Estimated by a model fitted to DFT

| crystal | theory | remark | result |
|---|---|---|---|
| MgWO4(110) [P2/c]/ScTaO4(110) [P2/c] | surrogate r²SCAN+rVV10 | - | separation work 1.72 J m⁻² |
| Ba2ZnN2(001) [I4/mmm]/GaSb(100) [F-43m] | surrogate r²SCAN+rVV10 | - | separation work 1.54 J m⁻² |
| Pt(110) [Fm-3m]/Ta(100) [Im-3m] | surrogate r²SCAN+rVV10 | - | separation work 6.36 J m⁻² |
| Fm-3m NbN(100) on I4/mmm OsAl2(001) | surrogate r²SCAN+rVV10 | this method failed a lab check: work of separation | separation work 3.78 J m⁻² |
| HfB2(0001) [P6/mmm]/CuAl2(110) [I4/mcm] | surrogate r²SCAN+rVV10 | - | separation work 3.87 J m⁻² |
| MnIr(110) [P4/mmm]/CdSe(10-10) [P63mc] | surrogate r²SCAN+rVV10 | this method failed a lab check: work of separation | separation work 1.65 J m⁻² |
| Cs(110) [Im-3m]/PtCoO2(01-12) [R-3m] | surrogate r²SCAN+rVV10 | - | separation work 1.09 J m⁻² |
| Pm-3m Ti3AlN(110) on C2/m TaSb2(001) | surrogate r²SCAN+rVV10 | - | separation work 3.63 J m⁻² |
| CaTiO3(001) [Pnma]/LaFeO3(100) [Pnma] | surrogate r²SCAN+rVV10 | - | separation work 2.76 J m⁻² |
| YSi2(101) [I41/amd]/BaH2(100) [Pnma] | surrogate r²SCAN+rVV10 | this method failed a lab check: work of separation | separation work 1.22 J m⁻² |
| K2S(110) [Fm-3m]/BiVO4(010) [C2/c] | surrogate r²SCAN+rVV10 | - | separation work 0.74 J m⁻² |
| AuSn(0001) [P63/mmc]/Sm(0001) [P63/mmc] | surrogate r²SCAN+rVV10 | - | separation work 3.09 J m⁻² |
| ZnGa2S4(100) [I-4]/PtF4(110) [Fdd2] | surrogate r²SCAN+rVV10 | - | separation work 0.84 J m⁻² |
| Pb(001)/YAlO3(100) stack | surrogate r²SCAN+rVV10 | this method failed a lab check: a work of adhesion's change between two substrates | ideal work of separation (W_sep) 0.56 J m⁻² |
| Al(001) on Sr-ended SrHfO3(010) (orthorhombic perovskite structure) | surrogate r²SCAN+rVV10 | this method failed a lab check: a work of adhesion's change between two substrates | ideal work of separation (W_sep) 1.03 J m⁻² |
| Os(0001)/AlF3(11−20) stack | surrogate r²SCAN+rVV10 | this method failed a lab check: a work of adhesion's change between two substrates | ideal work of separation (W_sep) 0.36 J m⁻² |